Q: What does ML-r²SCAN give for InMgFe2O6 (P1)?
A: The magnon band width is 102 meV.

Q: What does ML-r²SCAN, against HSE06's band edges give for N_{i} in Al2O5Si (#2)?
A: The distance of the deepest charge transition level from the closer band edge is 3.5 eV.

Q: What does ML-r²SCAN+U and PBEsol+U give for CaFeNi2O12V3 (#74)?
A: The sub-bandgap reflectance is 0.15.

Task: estimate the ML-r²SCAN+rVV10 shifted to the HSE06 gap result for Fr2Li2TeO5 (I-42d).
Answer: reciprocal dispersive power 39

Q: What does ML-r²SCAN+rVV10 shifted to the HSE06 gap give for I4Te4ThZr (#156)?
A: The photovoltaic efficiency limit of a 0.5 μm film from direct optical transitions is 25 %.

Task: estimate the ML-r²SCAN+rVV10 result for P4Se12VYZr10 (#143).
Answer: imaginary dielectric function ε2 (interband only) at 1 eV 15

Q: What does ML-r²SCAN+rVV10 give for Pmc21 InGaN2(100) [wurtzite (11-20)] on Fm-3m Al(111)?
A: The shortest interfacial contact distance is 1.9 Å.

Task: estimate the ML-r²SCAN result for calcium beryllium nitride (CaBe2N2) (#140).
Answer: cV(298 K) 0.90 kJ/(kg K)